Surrogate-model predictions

When P63/mmc Dy(0001) on Fm-3m HfO2(110) is calculated with ML-predicted r2SCAN+rVV10 (remark: this method failed a lab check: work of separation), the work of separation is 2.17 J/m².
We ran ML-predicted r2SCAN+rVV10 on rhombohedral NiS (11-20) on top of tetragonal Pd4Se (100) and found that its work of separation is 2.18 J/m².
When tetragonal FePt (001) on top of cubic AgSbF6 (110) is calculated with ML-predicted r2SCAN+rVV10 (remark: this method failed a lab check: work of separation), the work of separation is 1.62 J/m².
When Fd-3m LiGa(111) on Pm-3m AuZn(111) is calculated with ML-predicted r2SCAN+rVV10, the work of separation is 2.21 J/m².
When cubic V3Sn (110) on top of cubic BaSnO3 (110) is calculated with ML-predicted r2SCAN+rVV10 (remark: this method failed a lab check: work of separation), the work of separation is 3.91 J/m².
We ran ML-predicted r2SCAN+rVV10 on tetragonal Nb3Si2 (100) on top of cubic PtAl (100) and found that its work of separation is 3.32 J/m².
When I4/mmm MoSi2(001) on Fm-3m Ca(110) is calculated with ML-predicted r2SCAN+rVV10, the work of separation is 2.49 J/m².
We ran ML-predicted r2SCAN+rVV10 on orthorhombic P (010) on top of hexagonal BN (0001) and found that its work of separation is 0.34 J/m².
We ran ML-predicted r2SCAN+rVV10 on tetragonal Ta3B2 (110) on top of cubic GaP (110) (remark: this method failed a lab check: work of separation) and found that its work of separation is 2.88 J/m².
We ran ML-predicted r2SCAN+rVV10 on P6/mmm LaZn5(10-10) on R-3c AlF3(11-20) (remark: this method failed a lab check: work of separation) and found that its work of separation is 1.07 J/m².
We ran ML-predicted r2SCAN+rVV10 on spinel MgSc2S4 (110) on top of tetragonal AlInAs2 (100) [zincblende (110)] and found that its work of separation is 0.84 J/m².
We ran ML-predicted r2SCAN+rVV10 on cubic MgPd (100) on top of cubic SrO (100) (remark: this method failed a lab check: work of separation) and found that its work of separation is 1.07 J/m².